a crystalline HfSc/a-ZrO2 gate stack was studied in ML-r2SCAN (remark: a learned potential made the glass), where its work of adhesion W_ad for rigid separation equals 5.0 J/m2. a largely disordered CdPt/a-Al2O3 gate stack was studied in ML-r2SCAN (remark: a learned potential made the glass), where its work of adhesion W_ad for rigid separation equals 1.4 J/m2. Within ML-r2SCAN, a crystalline MoOs/a-HfO2 gate stack (remark: a learned potential made the glass) is found to have a work of adhesion W_ad for rigid separation of 2.7 J/m2. Within ML-r2SCAN, a Bi3Mg/a-HfO2 gate stack (remark: a learned potential made the glass) is found to have a work of adhesion W_ad for rigid separation of 1.2 J/m2.